Estimates for ideal, clean interfaces

When an orthorhombic VB(010)/rhombohedral BaTiO3(11-20) junction is calculated with ML-estimated r2SCAN+rVV10 (remark: this method failed a lab check: work of separation), the work per unit area to separate the interface into two free surfaces is 1.83 J/m2.
When Pm-3m Ba3SnO(110) on I4/mmm NbGa3(112) is calculated with ML-estimated r2SCAN+rVV10, the work per unit area to separate the interface into two free surfaces is 1.09 J/m2.
When a cubic TiC(100)/tetragonal CuAlSe2(110) junction is calculated with ML-estimated r2SCAN+rVV10 (remark: this method failed a lab check: work of separation), the work per unit area to separate the interface into two free surfaces is 0.94 J/m2.
We ran ML-estimated r2SCAN+rVV10 on a cubic Sr3SnO(100)/B2 TbMg(100) junction and found that its work per unit area to separate the interface into two free surfaces is 1.93 J/m2.
We ran ML-estimated r2SCAN+rVV10 on Fm-3m La(111) on P42/mnm IrO2(100) and found that its work per unit area to separate the interface into two free surfaces is 5.45 J/m2.
When a cubic YZn(100)/chalcopyrite CuInTe2(110) junction is calculated with ML-estimated r2SCAN+rVV10 (remark: this method failed a lab check: work of separation), the work per unit area to separate the interface into two free surfaces is 2.07 J/m2.
We ran ML-estimated r2SCAN+rVV10 on a hexagonal TiB2(10-11)/rhombohedral RbPrSe2(10-11) junction (remark: this method failed a lab check: work of separation) and found that its work per unit area to separate the interface into two free surfaces is 0.76 J/m2.
When Mg(0001) on NiGe(210) is calculated with ML-estimated r2SCAN+rVV10 (remark: this method has passed no lab check, and failed one on pairs that react), the reversible work per unit area to separate the interface into two free surfaces is 1.87 J/m2.
We ran ML-estimated r2SCAN+rVV10 on a cubic SrPd2(111)/tetragonal Sr4P2O(001) junction (remark: this method failed a lab check: work of separation) and found that its work per unit area to separate the interface into two free surfaces is 1.62 J/m2.
When I4/mmm WSi2(001) on P4/mmm MnAl(001) is calculated with ML-estimated r2SCAN+rVV10, the work per unit area to separate the interface into two free surfaces is 3.99 J/m2.
When a spinel MgSc2S4(110)/antifluorite Mg2Si(110) junction is calculated with ML-estimated r2SCAN+rVV10, the work per unit area to separate the interface into two free surfaces is 0.84 J/m2.
When a fcc Pt(111)/zinc-blende AlSb(111)A junction is calculated with ML-estimated r2SCAN+rVV10 (remark: this method failed a lab check: work of separation), the work per unit area to separate the interface into two free surfaces is 3.02 J/m2.
When R-3m PtTe(0001) on R-3m RbHoS2(11-20) is calculated with ML-estimated r2SCAN+rVV10 (remark: this method failed a lab check: work of separation), the work per unit area to separate the interface into two free surfaces is 0.41 J/m2.
When a tetragonal Ta2B(101)/tetragonal AgGaSe2(101) junction is calculated with ML-estimated r2SCAN+rVV10 (remark: this method failed a lab check: work of separation), the work per unit area to separate the interface into two free surfaces is 2.56 J/m2.
We ran ML-estimated r2SCAN+rVV10 on a tetragonal Ba2Nb5O9(001)/rhombohedral LiRhO2(10-14) junction (remark: this method failed a lab check: work of separation) and found that its work per unit area to separate the interface into two free surfaces is 2.12 J/m2.
When a fcc Al(100)/cubic LaRh2(111) junction is calculated with ML-estimated r2SCAN+rVV10, the work per unit area to separate the interface into two free surfaces is 2.88 J/m2.
We ran ML-estimated r2SCAN+rVV10 on a trigonal HfTe2(0001)/bcc Mo(110) junction and found that its work per unit area to separate the interface into two free surfaces is 1.47 J/m2.
We ran ML-estimated r2SCAN+rVV10 on a fcc Cu(111)/cubic TiRu(111) junction and found that its work per unit area to separate the interface into two free surfaces is 3.62 J/m2.
When an orthorhombic Ag2BaSnSe4(010)/tetragonal Pr2O2Te(101) junction is calculated with ML-estimated r2SCAN+rVV10, the work per unit area to separate the interface into two free surfaces is 0.58 J/m2.
We ran ML-estimated r2SCAN+rVV10 on an orthorhombic HfSi(001)/hexagonal YGa2(0001) junction and found that its work per unit area to separate the interface into two free surfaces is 2.16 J/m2.
We ran ML-estimated r2SCAN+rVV10 on an α2-Ti3Al(0001)/hexagonal YCu5(0001) junction and found that its work per unit area to separate the interface into two free surfaces is 4.02 J/m2.
We ran ML-estimated r2SCAN+rVV10 on Pm-3m HoHg(100) on Im-3m Cr(100) and found that its work per unit area to separate the interface into two free surfaces is 2.56 J/m2.
We ran ML-estimated r2SCAN+rVV10 on a cubic RuAl(100)/tetragonal YSi2(001) junction and found that its work per unit area to separate the interface into two free surfaces is 5.58 J/m2.
When a C15 PrMg2(100)/anti-Ruddlesden-Popper Ca4P2O(001) junction is calculated with ML-estimated r2SCAN+rVV10 (remark: this method failed a lab check: work of separation), the work per unit area to separate the interface into two free surfaces is 1.29 J/m2.
We ran ML-estimated r2SCAN+rVV10 on Pm-3m NbIr3(100) on Pm-3m YMg(100) and found that its work per unit area to separate the interface into two free surfaces is 4.61 J/m2.
We ran ML-estimated r2SCAN+rVV10 on a perovskite Ti3AlC(110)/cubic Fe(100) junction and found that its work per unit area to separate the interface into two free surfaces is 5.08 J/m2.
We ran ML-estimated r2SCAN+rVV10 on a cubic CsPbBr3(100)/cubic GaAs(100) junction and found that its work per unit area to separate the interface into two free surfaces is 0.64 J/m2.
We ran ML-estimated r2SCAN+rVV10 on R-3m Sb(0001) on R-3m Bi2Se3(0001) (remark: this method failed a lab check: work of separation) and found that its work per unit area to separate the interface into two free surfaces is 0.4 J/m2.
When a rhombohedral KNdS2(10-14)/rhombohedral KHoS2(10-14) junction is calculated with ML-estimated r2SCAN+rVV10, the work per unit area to separate the interface into two free surfaces is 1.15 J/m2.
We ran ML-estimated r2SCAN+rVV10 on a cubic CdSe(100)/trigonal HfS2(0001) junction and found that its work per unit area to separate the interface into two free surfaces is 0.27 J/m2.
When P4/mmm MnPd(001) on Fm-3m Rh2P(111) is calculated with ML-estimated r2SCAN+rVV10, the work per unit area to separate the interface into two free surfaces is 3.38 J/m2.
When a hexagonal NbSi2(10-10)/hexagonal WS2(0001) junction is calculated with ML-estimated r2SCAN+rVV10 (remark: this method failed a lab check: work of separation), the work per unit area to separate the interface into two free surfaces is 0.93 J/m2.